Surrogate-model predictions

{"compound": "F-43m ZnSe(110) on F-43m InP(100)", "method": "ML-r2SCAN+rVV10", "work of separation [J/m²]": 0.69}
{"compound": "Ag₃Sn (001) (Pmmn)/zirconium dihydride (101) (I4/mmm) interface", "method": "ML-r2SCAN+rVV10", "work of separation [J/m²]": 1.56}
{"compound": "YIr₂ (111) (Fd3̄m)/iron monostannide (0001) (P6/mmm) interface", "method": "ML-r2SCAN+rVV10", "work of separation [J/m²]": 4.01}
{"compound": "strontium titanate (100) (Pm3̄m)/titanium dioxide (101) (P4₂/mnm) interface", "method": "ML-r2SCAN+rVV10", "work of separation [J/m²]": 1.63}
{"compound": "Fd-3m SrPd2(111) on R-3m GeSb2Te4(0001)", "method": "ML-r2SCAN+rVV10", "remark": "this method failed a lab check: work of separation", "work of separation [J/m²]": 1.27}
{"compound": "rhodium monotelluride (101̄1) (P6₃/mmc)/ruthenium diantimonide (010) (Pnnm) interface", "method": "ML-r2SCAN+rVV10", "remark": "this method failed a lab check: work of separation", "work of separation [J/m²]": 1.58}
{"compound": "I4/mcm Ta2B(001) on Im-3m Fe(110)", "method": "ML-r2SCAN+rVV10", "work of separation [J/m²]": 5.2}
{"compound": "molybdenum phosphide (0001) (P6̄m2)/zirconia (101) (P4₂/nmc) interface", "method": "ML-r2SCAN+rVV10", "remark": "this method failed a lab check: work of separation", "work of separation [J/m²]": 2.01}
{"compound": "Ca₅P₃O₁₂F (112̄0) (P6₃/m)/KDyS₂ (0001) (R3̄m) interface", "method": "ML-r2SCAN+rVV10", "work of separation [J/m²]": 0.72}
{"compound": "Hf₅Te₄ (110) (I4/m)/tantalum diantimonide (201̄) (C2/m) interface", "method": "ML-r2SCAN+rVV10", "work of separation [J/m²]": 1.58}
{"compound": "pentaniobium trisilicide (100) (I4/mcm)/distrontium silicide (100) (Pnma) interface", "method": "ML-r2SCAN+rVV10", "remark": "this method failed a lab check: work of separation", "work of separation [J/m²]": 1.9}
{"compound": "cobalt monosilicide (100) (P2₁3)/HfRu (110) (Pm3̄m) interface", "method": "ML-r2SCAN+rVV10", "work of separation [J/m²]": 4.16}